Estimates, from a fitted model

For each compound: ML-estimated effective electron mass [free electron masses]; ML-estimated energy gap [electronvolts]; ML-estimated highest Raman-active frequency [cm⁻¹]
Al<sub>2</sub>Fe<sub>2.8</sub>Co<sub>0.2</sub>Si<sub>3</sub>: 2.07 0.25 512
Fe<sub>2</sub>SeO (P4mm): 2.30 1.3 517
SrGd<sub>2</sub>CuO<sub>5</sub>: 10.7 2.3 668
Cd1.45In0.88Sc0.22Sn0.45O4: 0.228 3.1 659
Ca2.8Gd1.2Bi3: 0.437 0.21 195
Cd<sub>2</sub>IrO<sub>4</sub>: 1.84 0.65 649
RbMgBr<sub>3</sub>: 0.347 6.3 279
K<sub>2</sub>NiCl<sub>4</sub>: 4.19 2.8 334
Pb0.65Sn0.35Se: 0.051 0.08 48.0
Ga3P2As: 0.272 2.1 370
Ho<sub>2</sub>ZnS<sub>4</sub>: 0.466 2.8 351
C<sub>0.94</sub>Br<sub>0.06</sub>N: 2.09 3.9 2228
TmSi₃As₃P₅: 0.426 0.9 514
Ag<sub>3</sub>GaP<sub>2</sub> (P2<sub>1</sub>/c): 0.199 0.73 318
Zn<sub>3.5</sub>Cd<sub>0.5</sub>Se<sub>4</sub>: 0.137 2.5 228
Al<sub>5</sub>CuSe<sub>8</sub> (Fd-3m): 0.363 2.2 403